Surrogate-model predictions

According to ML-predicted hybrid DFT (HSE06), the Nb(Hf)-Nb(Hf) associate in m-HfO2 (remark: shallow levels aren't counted) has a transition level above valence band (+2/+1) of 3.51 eV.

According to ML-estimated hybrid DFT (HSE06), interstitial C next to interstitial Fe in diamond cubic Si (space group Fd-3m) (remark: shallow levels aren't counted) has a transition level above valence band (+1/0) of 0.33 eV.

At the ML-estimated hybrid DFT (HSE06) level, the N(i)-Sr(Al) associate in wurtzite AlN (remark: shallow levels aren't counted) shows a transition level above valence band (-1/-2) of 3.44 eV.

According to ML-hybrid DFT (HSE06), the Te(O)-Sn(Al) associate in α-Al2O3 (space group R-3c, no. 167) (remark: shallow levels aren't counted) has a transition level above valence band (+2/+1) of 1.5 eV.

At the ML-estimated hybrid DFT (HSE06) level, the Cu(i)-P(Hf) associate in ordered Hf0.5Zr0.5O2 (space group Pc, no. 7) (compositionally ordered alloy) (remark: shallow levels aren't counted) shows a transition level above valence band (0/-2) of 4.66 eV.

According to ML-hybrid DFT (HSE06), the Si(N)-In(Ga) associate in α-GaN (remark: shallow levels aren't counted) has a transition level above valence band (+5/+3) of 0.17 eV.

According to estimated hybrid DFT (HSE06), the Sc(Si)-Al(Si) associate in alpha-quartz SiO2 (space group P3221, no. 154) (remark: shallow levels aren't counted) has a transition level above valence band (+1/0) of 0.51 eV.

At the surrogate hybrid DFT (HSE06) level, the Cu(In)-Ca(In) associate in bixbyite In2O3 (remark: shallow levels aren't counted) shows a transition level above valence band (0/-1) of 1.08 eV.